Surrogate-model predictions

Within ML-estimated HSE06, a nearest-neighbor pair of Y at an Al site and Mn substituting for Al in wurtzite AlN (P63mc) is found to have a neutral binding energy of 0.21 eV.
Fe on Hf's site next to Na on Hf's site in HfO2 (Pca21) was studied in ML-HSE06, where its binding energy for Fe_Hf(-2) + Na_Hf(-3) → Fe_Hf–Na_Hf(-5) equals -0.84 eV.
Within surrogate HSE06, one In atom in place of a host B atom next to one La atom in place of a host B atom in cubic BN is found to have a E_B (neutral) of -0.05 eV.
One F atom in place of a host C atom next to Ti substituting for C in 4H-SiC was studied in estimated HSE06, where its fixed-charge binding energy for F_C(0) + Ti_C(0) → F_C–Ti_C(0) equals 1.74 eV.
Within surrogate HSE06, a complex of a vacant zirconium site and interstitial potassium in Hf0.5Zr0.5O2 in hafnia's polar orthorhombic form, with Hf and Zr in alternate (001) planes is found to have a binding energy for E_F pinned at mid-gap of 2.65 eV.